According to ML-DFT-r2SCAN, Ca2Mn4Zn7Cu2 (P42mc) has a plasmonic figure of merit −ε′/ε″ at 633 nm of 0.6.
According to ML-r2SCAN+SOC, AlAs3O9 (P-3c1) has a k-linear spin-splitting coefficient of the valence band of 0.000 eV Å.
According to ML-DFT-r2SCAN, Sn3Ag2K (Cmcm) has a density of 6.3 g/cm³.
According to ML-DFT-r2SCAN, K3Zn2AgSe2O9 (P-1) has a rate of change of the band gap with pressure of 11 meV/GPa.